- Mg$_2$NbGa (P6$_3$/mmc): ML-r2SCAN optical reflectivity R at 633 nm 52 %
- SnIrSe4 (C2/m): ML-r2SCAN+rVV10 optical reflectivity R at 633 nm 32 %
- LaAl5NiHgPd (P3m1): ML-r2SCAN optical reflectivity R at 633 nm 52 %
- Ca$_2$La$_4$Co$_3$Ge$_9$Pt$_{12}$ (I4/mmm): ML-r2SCAN optical reflectivity R at 633 nm 50 %
- ScIr5Zn2 (I4/mmm): ML-r2SCAN optical reflectivity R at 633 nm 62 %
- Ce$_3$Zn$_4$Ir$_4$C$_3$ (I4/mmm): ML-r2SCAN optical reflectivity R at 633 nm 54 %
- CaTi$_4$Sb$_{12}$ (P4/nmm): ML-r2SCAN optical reflectivity R at 633 nm 57 %
- Au3GaGe (C2/m): ML-r2SCAN optical reflectivity R at 633 nm 72 %
- Ac$_6$SnTe$_5$ (C2/m): ML-r2SCAN+rVV10 optical reflectivity R at 633 nm 24 %
- CaIrMg$_6$ (P$\bar{6}$m2): ML-r2SCAN optical reflectivity R at 633 nm 68 %
- Y$_4$SbTe$_2$As (P2/m): ML-r2SCAN+rVV10 optical reflectivity R at 633 nm 24 %
- Ba$_2$RhP (R3m): ML-r2SCAN+rVV10 optical reflectivity R at 633 nm 43 %
- ScGa$_2$Al (P4/mmm): ML-r2SCAN optical reflectivity R at 633 nm 65 %
- SiPd$_2$Ru (Pmmn): ML-r2SCAN optical reflectivity R at 633 nm 60 %
- Th2HfRh (Cmcm): ML-r2SCAN optical reflectivity R at 633 nm 66 %
- MgGa$_3$Fe$_3$NiB$_4$Rh$_2$ (P4/mmm): ML-r2SCAN optical reflectivity R at 633 nm 52 %